Estimated by a model fitted to DFT

Crystal, Functional, Remark, Result
tungsten(100) (Im-3m) on a Pt5Se4(001) (P21/c) substrate, estimated r2SCAN+rVV10, -, work of separation (WoS) 3.16 J/m^2
zinc telluride (111)A (F-43m) on a Ba2Bi2O5(10-1) (P21/c) substrate, estimated r2SCAN+rVV10, -, work of separation (WoS) 0.65 J/m^2
P63/mmc Tl(10-10) on P21/c La2Si2O7(001), estimated r2SCAN+rVV10, this method failed a lab check: work of separation, work of separation (WoS) 0.57 J/m^2
chromium dioxide (100) (P42/mnm) on a tetracalcium trialuminate (100) (I-43m) substrate, estimated r2SCAN+rVV10, this method failed a lab check: work of separation, work of separation (WoS) 1.34 J/m^2
PtIn2(110) (Fm-3m) on a Cu3Au(100) (Pm-3m) substrate, estimated r2SCAN+rVV10, -, work of separation (WoS) 2.55 J/m^2
film of calcium(001) on ruthenium diboride-type osmium diboride (210), estimated r2SCAN+rVV10, "this method has passed no lab check, and failed one on pairs that react", interfacial cleavage energy 2.44 J/m^2
P4/mmm NbRu(111) on Cmcm Pd3Te2(010), estimated r2SCAN+rVV10, -, work of separation (WoS) 3.45 J/m^2
cobalt monosilicide (111) (P213) on a vanadium pentoxide (001) (P21/m) substrate, estimated r2SCAN+rVV10, this method failed a lab check: work of separation, work of separation (WoS) 1.71 J/m^2
platinum manganese (101) (P4/mmm) on a ditantalum nitride (11-2-1) (P-31m) substrate, estimated r2SCAN+rVV10, -, work of separation (WoS) 3.79 J/m^2
tungsten(100) (Im-3m) on an AgCd2GaS4(100) (Pmn21) substrate, estimated r2SCAN+rVV10, this method failed a lab check: work of separation, work of separation (WoS) 2.77 J/m^2
tantalum diboride (10-11) (P6/mmm) on a calcium chloride (110) (Pnnm) substrate, estimated r2SCAN+rVV10, this method failed a lab check: work of separation, work of separation (WoS) 0.43 J/m^2
Pd3Sn(111) (Pm-3m) on a copper germanium telluride (121) (Imm2) substrate, estimated r2SCAN+rVV10, -, work of separation (WoS) 1.47 J/m^2
film of titanium(0001) on spinel-type magnesium gallate (001), estimated r2SCAN+rVV10, this method failed a lab check: a work of adhesion's change between two substrates, interfacial cleavage energy 2.59 J/m^2
La3TaO7(110) (Cmcm) on a Cu2CdSiSe4(010) (Pmn21) substrate, estimated r2SCAN+rVV10, -, work of separation (WoS) 0.82 J/m^2
film of rhodium(001) on MnP-type platinum silicide (210), estimated r2SCAN+rVV10, "this method has passed no lab check, and failed one on pairs that react", interfacial cleavage energy 4.01 J/m^2
ScRh3(110) (Pm-3m) on a pentamolybdenum trisilicide (110) (I4/mcm) substrate, estimated r2SCAN+rVV10, -, work of separation (WoS) 4.66 J/m^2
diplatinum silicide (100) (I4/mmm) on a HoMg(100) (Pm-3m) substrate, estimated r2SCAN+rVV10, -, work of separation (WoS) 3.75 J/m^2
niobium diselenide (0001) (P63/mmc) on a HoNiSb(110) (F-43m) substrate, estimated r2SCAN+rVV10, this method failed a lab check: work of separation, work of separation (WoS) 1.39 J/m^2
PtCoO2(0001) (R-3m) on a ScNi2(110) (Fd-3m) substrate, estimated r2SCAN+rVV10, -, work of separation (WoS) 5.76 J/m^2
Ru7B3(10-10) (P63mc) on a rhenium(10-10) (P63/mmc) substrate, estimated r2SCAN+rVV10, -, work of separation (WoS) 5.26 J/m^2
yttrium dihydride (111) (Fm-3m) on a molybdenum dioxide (10-1) (P21/c) substrate, estimated r2SCAN+rVV10, -, work of separation (WoS) 2.49 J/m^2
dihafnium silicide (101) (I4/mcm) on a carbon(110) (Fd-3m) substrate, estimated r2SCAN+rVV10, this method failed a lab check: work of separation, work of separation (WoS) 4.48 J/m^2
Pm-3m LuMg(100) on F-43m ZnTe(110), estimated r2SCAN+rVV10, this method failed a lab check: work of separation, work of separation (WoS) 2.05 J/m^2
HoHg(110) (Pm-3m) on an AuZn(100) (Pm-3m) substrate, estimated r2SCAN+rVV10, -, work of separation (WoS) 2.49 J/m^2
strontium chloride (110) (Fm-3m) on a silver bromide (100) (Fm-3m) substrate, estimated r2SCAN+rVV10, -, work of separation (WoS) 0.45 J/m^2
P-3m1 Zr5Te6(11-20) on P63/m Ti3Se4(10-10), estimated r2SCAN+rVV10, -, work of separation (WoS) 1.33 J/m^2
Nb2B3(010) (Cmcm) on a tantalum pentoxide (111) (C2/c) substrate, estimated r2SCAN+rVV10, this method failed a lab check: work of separation, work of separation (WoS) 2.82 J/m^2
film of lanthanum(111) on molybdite-type molybdenum trioxide (100), estimated r2SCAN+rVV10, this method failed a lab check: a work of adhesion's change between two substrates, interfacial cleavage energy 4.78 J/m^2
barium hydride chloride (001) (P4/nmm) on a potassium hexachloroplatinate (100) (Fm-3m) substrate, estimated r2SCAN+rVV10, -, work of separation (WoS) 0.18 J/m^2
CoPt(100) (P4/mmm) on a boron nitride (100) (F-43m) substrate, estimated r2SCAN+rVV10, this method failed a lab check: work of separation, work of separation (WoS) 4.41 J/m^2
Pm-3m PdCu3(110) on I41/a BaMoO4(101), estimated r2SCAN+rVV10, this method failed a lab check: work of separation, work of separation (WoS) 0.9 J/m^2
lanthanum antimonide (100) (Fm-3m) on a PdCoO2(0001) (R-3m) substrate, estimated r2SCAN+rVV10, -, work of separation (WoS) 3.21 J/m^2